## orthorhombic CaRhSn4 (1 1 2) surface (Cmcm, orthorhombic)
ML-RPBE results
surface formation energy: 0.40 J/m^2

## monoclinic C12F8N6 (P21/c, monoclinic)
ML-r²SCAN+rVV10 results
m_e*: 4.9 m_e

## hexagonal AlN(10-10)/tetragonal HfO2(100)
ML-r²SCAN+rVV10 results
remark: this method failed a lab check
interface separation energy: 2.28 J/m^2

## GeP2 (Pbam), P and Ge on each other's sites, charge: 0
ML-r²SCAN+rVV10 results
energy required to interchange two atoms on nearby lattice sites: 0.59 eV

## MgSTe (Te content 6.25%)/InAlP (In content 31.25%) heterojunction on GaAs(001)
ML-HSE06 + spin-orbit coupling results
remark: this method failed a lab check
CBO (second layer relative to the first layer): -0.39 eV

## tetragonal La3Cd2Te3Pb (P4/nmm, tetragonal)
ML-DFT-r2SCAN results
E_form: -1.22 eV per atom

## orthorhombic NiAg6Pd8Au3 (Cmmm, orthorhombic)
ML-DFT-r2SCAN results
modulus of rigidity (G): 41.3 GPa

## monoclinic BiCoMn2O6 (1 0 -2) surface (P21/c, monoclinic), from the bulk band edges
ML-DFT-HSE06 results
ionization potential (IP): 5.58 eV

## β-Al0.75Ga1.25O3/β-Al1.25Ga0.75O3 on β-Ga2O3(−201)
an ML model of a dielectric-dependent hybrid + spin-orbit coupling results
remark: this method failed a lab check
CBO (second layer relative to the first layer): 0.45 eV

## InGaP (In content 68.75%)/HgMgSe (Hg content 12.5%) heterojunction on InP(001)
ML-HSE06 + spin-orbit coupling results
remark: this method failed a lab check
CBO (second layer relative to the first layer): 0.29 eV

## Re on ZnO(10-10)
ML-r²SCAN with HSE06 band edges results
remark: this method failed a lab check
φ_Bn: -0.04 eV

## Sr2RuPdC2 (P-6m2)
ML-DFT-PBEsol results
predicted E_g: 0.00 eV

## cubic Cu3TaSe4(100) with a monoclinic Ga2O3(100) overlayer
ML-r²SCAN+rVV10 with HSE06 band edges results
VBO (film relative to the substrate): -2.66 eV

## non-crystalline N23Zr77
ML-DFT-r2SCAN results
remark: a learned potential made the glass
formation energy: -0.71 eV per atom

## orthorhombic Ti3O3N2 (Cmcm, orthorhombic), Ga on the Ti site
ML-r²SCAN with HSE06 band edges results
remark: further charges may be stable
ε(0/-) − E_v: 0.35 eV

## BaZnSi3O8 (P-1)
ML-DFT-r2SCAN results
effective mass of holes: 10.0 m_e